Output of a DFT surrogate for real and hypothetical materials (not simulated directly).

Formula, Space group, System, Functional, Remark, Result
La12Hf4Cu3, P-6m2, -, ML-r²SCAN+U, -, Drude plasma frequency 1.91 eV
Ti2Ba2SrS7, Pna21, (110) facet, ML-r2SCAN, -, E_vac − E_VBM 5.30 eV
cubic LiGa(100) on top of trigonal CaZn2P2(0001), -, -, ML-r²SCAN+rVV10, this method failed a lab check, work of separation (WoS) 1.06 J m⁻²
monoclinic BaO2H2(011)/orthorhombic Ca2Al2O5(010), -, -, ML-r²SCAN+rVV10 with HSE06 band edges, -, ΔE_v (BaO2H2 relative to Ca2Al2O5) -0.83 eV
SrSc4In5, P4/mmm, -, ML-r2SCAN, -, formation energy from the elements -0.49 eV per atom
ZnBaS2, Pnma, (100) facet, ML-r2SCAN, -, E_vac − E_VBM 5.19 eV
FeMo6Ta5, Immm, -, ML-r2SCAN, -, Drude plasma frequency 4.70 eV
CuIrBa2As, P2/m, -, ML-r²SCAN+rVV10, -, modulus of elasticity in shear 20.4 GPa
AlCu2Sm, P63/mmc, -, ML-r2SCAN, -, Drude plasma frequency 4.51 eV
ordered Hf0.5Ti1.5S3O, P-1, -, ML-r²SCAN+rVV10, without LO-TO splitting, highest optical phonon frequency at Γ 584 cm^-1
MgIn2O4, Fd-3m, -, ML-r2SCAN, -, modulus of elasticity in shear 63 GPa
Fe/InAs(110) metal-semiconductor junction, -, -, ML-r2SCAN, -, interface energy 3.24 J m⁻²
52BaO·48ZrO2 glass, -, -, ML-r²SCAN with HSE06's shift, a learned potential made the glass; this method failed a lab check, predicted Tauc-plot optical bandgap 5.06 eV
Ir(001) in contact with zinc blende-type BN(110), -, -, ML-r²SCAN+rVV10, this method failed a lab check, interfacial cleavage energy 2.53 J m⁻²
BAsO3, P21/m, -, ML-r2SCAN, -, optical dielectric constant calculated with r2SCAN 3.10
LiNaSiB3, P-3m1, -, ML-r²SCAN+rVV10, -, predicted band gap E_g 1.65 eV